At the ML-r2SCAN+rVV10 with HSE06 band edges level, Ir(100)/single-layer α-In2Se3 (tetrahedral In down) (remark: this method failed a lab check) shows an electron Schottky barrier of 0.1 eV. At the ML-r2SCAN+rVV10 with HSE06 band edges level, HfSiS/single-layer WSSe (S side down) (remark: this method failed a lab check) shows an electron Schottky barrier of 0.8 eV. According to ML-r2SCAN+rVV10 with HSE06 band edges, monolayer WSe2 on Pt(100) (remark: this method failed a lab check) has an electron Schottky barrier of 1.1 eV. At the ML-r2SCAN+rVV10 with HSE06 band edges level, Ga(010)/single-layer Bi2Se3 (remark: this method failed a lab check) shows an electron Schottky barrier of -0.8 eV.